Predictions of a model fitted to DFT for real and hypothetical materials:

Task: estimate the ML-r2SCAN result for non-crystalline Ti–Al–La–O (18.8 at.% Ti, 10.5 at.% Al, 6.9 at.% La and 63.8 at.% O) (remark: a learned potential made the glass).
Answer: static relative permittivity εr 21.2

Q: What does ML-r2SCAN give for non-crystalline In–Ge–Sn–O (19.8 at.% In, 12.5 at.% Ge, 4.4 at.% Sn and 63.4 at.% O) (remark: a learned potential made the glass)?
A: The static relative permittivity εr is 13.3.

Task: estimate the ML-r2SCAN result for amorphous Zr45Bi30Pb25 oxide (remark: a learned potential made the glass).
Answer: static relative permittivity εr 23.2

Q: What does ML-r2SCAN give for amorphous Fe73In27 oxide (remark: a learned potential made the glass)?
A: The static relative permittivity εr is 15.5.

Task: estimate the ML-r2SCAN result for non-crystalline Sn–Ga–Zn–O (19.7 at.% Sn, 11.9 at.% Ga, 5.6 at.% Zn and 62.8 at.% O) (remark: a learned potential made the glass).
Answer: static relative permittivity εr 13.8

Task: estimate the ML-r2SCAN result for amorphous Al66B19N15 oxynitride with 47% N (remark: a learned potential made the glass).
Answer: static relative permittivity εr 9.4

Q: What does ML-r2SCAN give for non-crystalline Si–Hf–Sn–Ti–O (13.3 at.% Si, 13.3 at.% Hf, 4 at.% Sn, 2.7 at.% Ti and 66.7 at.% O) (remark: a learned potential made the glass)?
A: The static relative permittivity εr is 10.5.

Task: estimate the ML-r2SCAN result for amorphous Ni60Al40 oxide (remark: a learned potential made the glass).
Answer: static relative permittivity εr 10.6